ML estimates.

ML-r²SCAN predicts that the yttrium indium rhodium sulfide Y$_{4}$In$_{3}$Rh$_{5}$S$_{6}$ (#160) has a plasma frequency of 2.28 eV.